SbGa deposited on a-HfO2 was studied in ML-r²SCAN (remark: a learned potential made the glass), where its unrelaxed work of separation equals 0.92 J/m2.
Within ML-r²SCAN, crystalline Nb3ZrN4 deposited on a-HfO2, with 7 interfacial O atoms per nm² (remark: a learned potential made the glass) is found to have an unrelaxed work of separation of 4.29 J/m2.
Within ML-r²SCAN, TiRh deposited on a-ZrO2 (remark: a learned potential made the glass) is found to have an unrelaxed work of separation of 3.34 J/m2.
Within ML-r²SCAN, largely disordered WY on amorphous Al2O3 with 4.5 O/nm² between them (remark: a learned potential made the glass) is found to have an unrelaxed work of separation of 3.47 J/m2.
Within ML-r²SCAN, CaPd deposited on a-SiO2 (remark: a learned potential made the glass) is found to have an unrelaxed work of separation of 1.91 J/m2.
Within ML-r²SCAN, crystalline NbAl deposited on a-ZrO2 (remark: a learned potential made the glass) is found to have an unrelaxed work of separation of 2.82 J/m2.
Within ML-r²SCAN, Mo3Al deposited on a-HfO2 (remark: a learned potential made the glass) is found to have an unrelaxed work of separation of 2.34 J/m2.
Within ML-r²SCAN, crystalline Hf3TaN4 deposited on a-HfO2, with 4.5 interfacial O atoms per nm² (remark: a learned potential made the glass) is found to have an unrelaxed work of separation of 5.43 J/m2.
Within ML-r²SCAN, crystalline WYN2 deposited on a-ZrO2, with 2 interfacial O atoms per nm² (remark: a learned potential made the glass) is found to have an unrelaxed work of separation of 3.94 J/m2.
Within ML-r²SCAN, Nb3Sb deposited on a-HfSiO4 (remark: a learned potential made the glass) is found to have an unrelaxed work of separation of 0.65 J/m2.
crystalline Hf3AlC4 deposited on a-ZrO2 was studied in ML-r²SCAN (remark: a learned potential made the glass), where its unrelaxed work of separation equals 3.82 J/m2.
Bi3Ni deposited on a-HfSiO4 was studied in ML-r²SCAN (remark: a learned potential made the glass), where its unrelaxed work of separation equals 0.12 J/m2.
crystalline AuMo on amorphous Al2O3 was studied in ML-r²SCAN (remark: a learned potential made the glass), where its unrelaxed work of separation equals 1.52 J/m2.
Within ML-r²SCAN, Ru3Ta deposited on a-HfO2, with 7 interfacial O atoms per nm² (remark: a learned potential made the glass) is found to have an unrelaxed work of separation of 2.70 J/m2.
Within ML-r²SCAN, Ni3Nb deposited on a-HfO2 (remark: a learned potential made the glass) is found to have an unrelaxed work of separation of 2.35 J/m2.
Within ML-r²SCAN, GaSi deposited on a-ZrO2, with 4.5 interfacial O atoms per nm² (remark: a learned potential made the glass) is found to have an unrelaxed work of separation of 2.91 J/m2.
crystalline Mo3Ti deposited on a-HfO2 was studied in ML-r²SCAN (remark: a learned potential made the glass), where its unrelaxed work of separation equals 2.92 J/m2.
Within ML-r²SCAN, W3Tl deposited on a-HfO2 (remark: a learned potential made the glass) is found to have an unrelaxed work of separation of 0.83 J/m2.
Au3Y deposited on a-HfO2 was studied in ML-r²SCAN (remark: a learned potential made the glass), where its unrelaxed work of separation equals 2.11 J/m2.
crystalline Mo3SnN4 deposited on a-ZrO2, with 7 interfacial O atoms per nm² was studied in ML-r²SCAN (remark: a learned potential made the glass), where its unrelaxed work of separation equals 3.40 J/m2.
Zn3Sc deposited on a-SiO2 was studied in ML-r²SCAN (remark: a learned potential made the glass), where its unrelaxed work of separation equals 1.24 J/m2.
Ta3Mg deposited on a-HfSiO4 was studied in ML-r²SCAN (remark: a learned potential made the glass), where its unrelaxed work of separation equals 1.63 J/m2.
Within ML-r²SCAN, Al3La on amorphous Al2O3 with 2 O/nm² between them (remark: a learned potential made the glass) is found to have an unrelaxed work of separation of 2.03 J/m2.
crystalline Ti3Mo deposited on a-Al2O3, with 4.5 interfacial O atoms per nm² was studied in ML-r²SCAN (remark: a learned potential made the glass), where its unrelaxed work of separation equals 2.70 J/m2.
crystalline Ti3Al on amorphous Al2O3 with 7 O/nm² between them was studied in ML-r²SCAN (remark: a learned potential made the glass), where its unrelaxed work of separation equals 2.30 J/m2.
Within ML-r²SCAN, largely disordered Ag3Pb deposited on a-Al2O3, with 2 interfacial O atoms per nm² (remark: a learned potential made the glass) is found to have an unrelaxed work of separation of 1.66 J/m2.
Within ML-r²SCAN, Ni3Ag deposited on a-HfSiO4 (remark: a learned potential made the glass) is found to have an unrelaxed work of separation of 0.59 J/m2.
Al3Zn deposited on a-SiO2 was studied in ML-r²SCAN (remark: a learned potential made the glass), where its unrelaxed work of separation equals 0.77 J/m2.
crystalline OsRu deposited on a-HfO2 was studied in ML-r²SCAN (remark: a learned potential made the glass), where its unrelaxed work of separation equals 1.62 J/m2.
Within ML-r²SCAN, crystalline Ru3Ti deposited on a-ZrO2 (remark: a learned potential made the glass) is found to have an unrelaxed work of separation of 3.15 J/m2.
Within ML-r²SCAN, crystalline Ru3W deposited on a-ZrO2 (remark: a learned potential made the glass) is found to have an unrelaxed work of separation of 2.26 J/m2.
crystalline RuTa deposited on a-SiO2 was studied in ML-r²SCAN (remark: a learned potential made the glass), where its unrelaxed work of separation equals 2.23 J/m2.